Estimates, from a fitted model

The ML-estimated dielectric constant shown by Mn₃Nb₂Pb₃C₂O₁₅ is 36.3. The ML-estimated dielectric constant shown by Ba₁.₂Sr₀.₈YbNbCe₀.₀₁₈O₆.₀₄ is 33.7.